Estimates for ideal, clean interfaces

a film of hexagonal YCu5(10-10) on trigonal PtSe2(0001) was studied in ML-r2SCAN+rVV10, where its ideal work of separation equals 1.8 J m⁻².
Ti(0001) on YOF(0001) (rhombohedral oxyfluoride structure) was studied in ML-r2SCAN+rVV10 (remark: this method failed a lab check: a work of adhesion's change between two substrates), where its ideal work of separation equals 0.9 J m⁻².
Within ML-r2SCAN+rVV10, I4/mmm SrGa4(101) on P63/mmc V2AlC(10-10) is found to have an ideal work of separation of 1.8 J m⁻².
Within ML-r2SCAN+rVV10, a film of rhombohedral NaTmS2(10-14) on orthorhombic BaTiO3(010) is found to have an ideal work of separation of 0.8 J m⁻².
Within ML-r2SCAN+rVV10, a film of C49 ZrSi2(010) on cubic NbRuSb(110) (remark: this method failed a lab check: work of separation) is found to have an ideal work of separation of 3.3 J m⁻².
Within ML-r2SCAN+rVV10, a film of trigonal MgBe2N2(0001) on cubic ZnSe(111)B is found to have an ideal work of separation of 0.6 J m⁻².
Within ML-r2SCAN+rVV10, a film of cubic GaAs(111)B on hexagonal WS2(0001) is found to have an ideal work of separation of 0.3 J m⁻².
Within ML-r2SCAN+rVV10, a film of cubic TmAu(100) on pyrochlore Lu2Sn2O7(110) (remark: this method failed a lab check: work of separation) is found to have an ideal work of separation of 3.4 J m⁻².
a film of cubic Mo3Ga(100) on pyrochlore Bi2Ru2O7(110) was studied in ML-r2SCAN+rVV10, where its ideal work of separation equals 3.9 J m⁻².
Within ML-r2SCAN+rVV10, a film of β′-NbRu(101) on hexagonal WC(11-20) is found to have an ideal work of separation of 5 J m⁻².
Within ML-r2SCAN+rVV10, a film of orthorhombic Ag2BaSnS4(100) on zinc-blende BeTe(111)B is found to have an ideal work of separation of 0.8 J m⁻².
Within ML-r2SCAN+rVV10, a film of cubic Sr3SnO(100) on B1 NaI(100) (remark: this method failed a lab check: work of separation) is found to have an ideal work of separation of 0.4 J m⁻².
Within ML-r2SCAN+rVV10, a film of cubic TaIr3(110) on rhombohedral KLuS2(10-14) (remark: this method failed a lab check: work of separation) is found to have an ideal work of separation of 2.1 J m⁻².
Within ML-r2SCAN+rVV10, a film of cubic BaF2(111) on rhombohedral BiI3(0001) is found to have an ideal work of separation of 0.3 J m⁻².
a film of tetragonal BaSe3(001) on cubic BN(110) was studied in ML-r2SCAN+rVV10, where its ideal work of separation equals 0.3 J m⁻².
a film of tetragonal Nb3B2(100) on cubic C(111) was studied in ML-r2SCAN+rVV10 (remark: this method failed a lab check: work of separation), where its ideal work of separation equals 5.2 J m⁻².
Within ML-r2SCAN+rVV10, a film of tetragonal Ta5Ge3(101) on tetragonal W5Si3(101) is found to have an ideal work of separation of 4.8 J m⁻².
Fd-3m LaPt2(100) on I-42m Cu2ZnGeS4(001) was studied in ML-r2SCAN+rVV10 (remark: this method failed a lab check: work of separation), where its ideal work of separation equals 2.3 J m⁻².
a film of monoclinic Co2Al9(001) on orthorhombic TiSi(001) was studied in ML-r2SCAN+rVV10, where its ideal work of separation equals 3.1 J m⁻².
Within ML-r2SCAN+rVV10, a film of cubic CdS(110) on tetragonal PbTiO3(100) is found to have an ideal work of separation of 0.8 J m⁻².
Within ML-r2SCAN+rVV10, AgMg(110) on an YSi(010) (CrB type) substrate (remark: this method has passed no lab check, and failed one on pairs that react) is found to have an ideal work of separation of 1.5 J m⁻².
Within ML-r2SCAN+rVV10, P63/mmc TaS2(0001) on Pm-3m MgAg(100) is found to have an ideal work of separation of 2.1 J m⁻².
Within ML-r2SCAN+rVV10, a film of α-Al(110) on cubic SrTiO3(110) (remark: this method failed a lab check: work of separation) is found to have an ideal work of separation of 1.6 J m⁻².
Pnma CoB(210) on Pm-3m VIr3(110) was studied in ML-r2SCAN+rVV10, where its ideal work of separation equals 4.8 J m⁻².